amorphous Al70Y23Sc7 oxynitride with 29% N / ML-r2SCAN+rVV10 (remark: a learned potential made the glass) / Young's modulus: 147 GPa
amorphous Li67Ca25Hf8 oxide / ML-r2SCAN+rVV10 (remark: a learned potential made the glass) / Young's modulus: 76 GPa
non-crystalline boron-carbon-hydrogen (56 at.% B, 39 at.% C and 5 at.% H, mass density 2.197 g cm⁻³) / ML-r2SCAN+rVV10 (remark: a learned potential made the glass) / Young's modulus: 265 GPa
non-crystalline Sn$_{0.48}$Zn$_{0.31}$In$_{0.13}$Hf$_{0.08}$O$_{1.63}$ / ML-r2SCAN+rVV10 (remark: a learned potential made the glass) / Young's modulus: 120 GPa